{"compound": "La3Mn8Al2Ga5(130)", "space_group": "I-4", "method": "ML-r²SCAN", "E_vac − EF [eV]": 3.58}
{"compound": "Li4AlZnGa9Cu2(111)", "space_group": "P1", "method": "ML-GGA-PBEsol", "E_vac − EF [eV]": 3.83}